# Machine-learning estimates for real and hypothetical materials

[ML-r²SCAN] CaPbO3 (C2/c): vibrational free energy at 298 K = 22 meV per atom
[ML-r²SCAN+U] Mg2As2O7 (C2/m): estimated volume deformation potential of the band gap aV = -5.45 eV